Estimates for ideal, clean interfaces

Crystal; Method; Remark; W_sep [J m⁻²]
R-3m CuRhO2(01-12) on R-3c InF3(10-14); ML-r2SCAN+rVV10; -; 1.3
R-3m KLaTe2(01-12) on R-3m RbHoSe2(10-14); ML-r2SCAN+rVV10; -; 0.4
P-3m1 HfTe2(0001) on P4/mbm Nb3B2(100); ML-r2SCAN+rVV10; -; 1.6
Ca-terminated CaSnO3(010) covered by Al(111); ML-r2SCAN+rVV10; this method failed a lab check: a work of adhesion's change between two substrates; 1.3
orthorhombic PdGe(101)/orthorhombic K2PtS2(011) interface; ML-r2SCAN+rVV10; this method failed a lab check: work of separation; 0.7
cubic SrMg(100)/tetragonal Ta2Se(001) interface; ML-r2SCAN+rVV10; -; 1
tetragonal Ti5Si4(001)/tetragonal Hf2Si(001) interface; ML-r2SCAN+rVV10; -; 4
Pm-3m Pd3Sn(100) on Fd-3m LuRh2(100); ML-r2SCAN+rVV10; -; 3.9
Fm-3m ScS(100) on P-421m AgYTe2(100); ML-r2SCAN+rVV10; this method failed a lab check: work of separation; 0.4
anti-bixbyite Mg3P2(110)/orthorhombic LaYO3(001) interface; ML-r2SCAN+rVV10; -; 1.7
P63/mmc Nb2AlC(0001) on Fd-3m LaNi2(100); ML-r2SCAN+rVV10; -; 3.9
cubic ZrMo2(111)/cubic AlP(110) interface; ML-r2SCAN+rVV10; this method failed a lab check: work of separation; 3.1